| crystal | symmetry | system | theory | remark | result |
|---|---|---|---|---|---|
| Be3SiPS2Cl3 | No. 33 | - | ML-DFT-HSE06 | - | predicted band gap 4.39 eV |
| interface of Al0.0625Ga0.9375As0.4375Sb0.5625 with In0.5Al0.375Ga0.125As0.875Sb0.125 on InP0.6875Sb0.3125(001) | - | - | ML-HSE06 with spin–orbit coupling | this method failed a lab check | hole barrier from the first layer into the second 0.42 eV |
| La2Ni16Sn5Mo3 | Fm-3m | - | ML-DFT-r2SCAN | - | energy of formation -0.15 eV/atom |
| rhombohedral Ga7Te10 (01-12)/cubic rubidium calcium fluoride (100) stack | - | - | ML-r2SCAN+rVV10 with HSE06 band edges | - | valence offset (film less substrate) 4.49 eV |
| cubic NiMnSb (110)/monoclinic lanthanum oxyorthosilicate (100) junction | - | - | ML-r2SCAN+rVV10 | this method failed a lab check | work of separation 0.96 J/m² |
| amorphous 72.8ZrO2–18.5CaO–8.7Li2O (mol%) | - | - | ML-r2SCAN+rVV10 | a learned potential made the glass | density 4.75 g/cm³ |
| IrSi on 4H-SiC(000-1) | - | - | ML-DFT-r2SCAN | - | interface energy 1.61 J/m² |
| AgFeO2 (silver iron oxide) | No. 160 | La at the Ag position | ML-DFT-HSE06 | further charges may be stable | transition level above valence band (+1/0) 2.13 eV |
| lanthanum titanium tantalum nitride (La6Ti3Ta5N14) | No. 164 | - | ML-DFT-r2SCAN | - | shear modulus 133 GPa |
| magnesium zinc beryllium oxide (MgZnBeO3) | No. 31 | - | ML-DFT-r2SCAN | - | predicted band gap 3.48 eV |
| titanium manganese nitride (Ti5MnN4) | No. 166 | - | ML-r2SCAN, quasi-harmonic to first order | - | mean linear thermal expansion at 300 K by r2SCAN 7.8 10⁻⁶/K |
| lead cobalt sulfide (PbCoS2) | No. 194 | - | ML-DFT-HSE06 | - | predicted band gap 0.00 eV |